Fr2SbCl5 (Pmma), H in an interstitial position
functional: an ML model of the study of a defect (r²SCAN+rVV10, against HSE06's band edges)
remark: further charges may be stable
defect formation energy for a midgap Fermi level, minimized over the allowed atomic chemical potentials: 1.51 eV

ScPt2Al2 (Pmm2)
functional: ML-r²SCAN
bulk modulus B0: 147 GPa